{"formula": "a-Si0.51Ta0.49Ox", "xc": "ML-HSE06 hybrid DFT", "remark": "a learned potential made the glass", "estimated E_g including tail states [eV]": 5.08}
{"formula": "a-As–Sb–Te (45 at.% As, 6 at.% Sb and 49 at.% Te)", "xc": "ML-HSE06 hybrid DFT", "remark": "a learned potential made the glass", "estimated electronic band gap ignoring tail states [eV]": 1.32}
{"formula": "a-Si-Y-O-N (cation ratio Si:Y = 73:27, N/(N+O) = 0.11)", "xc": "ML-r2SCAN meta-GGA", "remark": "a learned potential made the glass", "estimated E_g including tail states [eV]": 4.02}
{"formula": "a-Si–Te–Se (16 at.% Si, 21 at.% Te and 63 at.% Se)", "xc": "ML-HSE06 hybrid DFT", "remark": "a learned potential made the glass", "estimated electronic band gap ignoring tail states [eV]": 1.99}